Surrogate-model predictions

ML-estimated r²SCAN+rVV10 gives the rhombohedral SrZrN2(10-14)/trigonal MgI2(0001) interface a work of separation of 0.31 J/m2.
ML-estimated r²SCAN+rVV10 predicts that the orthorhombic Cu2SnTe3(101)/A15 Nb3Au(100) interface has a work of separation of 2.81 J/m2.
ML-estimated r²SCAN+rVV10 predicts that the hexagonal V2AlC(0001)/scheelite-type HfGeO4(001) interface (remark: this method failed a lab check: work of separation) has a work of separation of 3.31 J/m2.
ML-estimated r²SCAN+rVV10 predicts that Fm-3m Co(111) on P-31m Ta2N(0001) has a work of separation of 5.57 J/m2.